Estimates for ideal, clean interfaces

orthorhombic SrSn(010) on top of bcc W(110) was studied in ML-r²SCAN+rVV10, where its work of separation equals 1.83 J/m^2.
hexagonal Ni₃N(10-11) on top of trigonal Tm₂O₂S(0001) was studied in ML-r²SCAN+rVV10 (remark: this method failed a lab check: work of separation), where its work of separation equals 1.96 J/m^2.